These calculated values have been blurred a little, so none is exact

crystal  symmetry  system  functional  result
HfO2  Pca21  Al on Hf's site next to Ta on Hf's site  approximate HSE06  binding energy (positive if they attract) (between neutral defects) 4.4 eV
diamond cubic Si  -  N interstitial beside a H atom at an interstitial site  approximate HSE06  Fermi-level-dependent binding energy at mid-gap 2.15 eV